Mg0.875Hg0.125Se/MgTe0.5625S0.4375, coherently strained to (110)-oriented Hg0.25Mg0.75Se
functional: ML-HSE06 + spin-orbit coupling
remark: this method failed a lab check
conduction band lineup (MgS0.4375Te0.5625 measured from Hg0.125Mg0.875Se): 0.85 eV

In0.25Al0.1875Ga0.5625P/In0.375Ga0.625As0.125P0.875, coherently strained to (001)-oriented GaAs
functional: ML-HSE06 + spin-orbit coupling
remark: this method failed a lab check
conduction band lineup (In0.375Ga0.625As0.125P0.875 measured from In0.25Al0.1875Ga0.5625P): -0.04 eV

Mg0.5Hg0.5Te/Hg0.625Cd0.375S0.125Te0.875, coherently strained to (001)-oriented CdTe
functional: ML-HSE06 + spin-orbit coupling
remark: this method failed a lab check
conduction band lineup (Hg0.625Cd0.375S0.125Te0.875 measured from Hg0.5Mg0.5Te): -0.70 eV

Sn/Ge0.5Si0.5, coherently strained to (001)-oriented Si
functional: ML-HSE06 + spin-orbit coupling
remark: this method failed a lab check
conduction band lineup (Si0.5Ge0.5 measured from Sn): -0.04 eV

In0.25Ga0.75As0.125P0.875/Al0.4375In0.5625As, coherently strained to (001)-oriented InP
functional: ML-HSE06 + spin-orbit coupling
remark: this method failed a lab check
conduction band lineup (In0.5625Al0.4375As measured from In0.25Ga0.75As0.125P0.875): -0.03 eV

Ge0.125Si0.875/Sn0.125Ge0.875, coherently strained to (110)-oriented InP
functional: ML-HSE06 + spin-orbit coupling
remark: this method failed a lab check
conduction band lineup (Ge0.875Sn0.125 measured from Si0.875Ge0.125): 0.12 eV

In0.4375Ga0.5625As0.9375Sb0.0625/In0.375Al0.625As0.5625Sb0.4375 on InP(001)
functional: ML-HSE06 + spin-orbit coupling
remark: this method failed a lab check
conduction band lineup (In0.375Al0.625As0.5625Sb0.4375 measured from In0.4375Ga0.5625As0.9375Sb0.0625): 0.89 eV

Cd0.875Zn0.125Se/Hg0.5625Zn0.25Mg0.1875S, coherently strained to (110)-oriented ZnSe0.5625Te0.4375
functional: ML-HSE06 + spin-orbit coupling
remark: this method failed a lab check
conduction band lineup (Hg0.5625Zn0.25Mg0.1875S measured from Zn0.125Cd0.875Se): -0.40 eV